formula & method & mass density ρ_m [g/cc] \\
\hline
non-crystalline Si0.91La0.09O1.546N0.273 & an ML model of a learned potential & 2.8 \\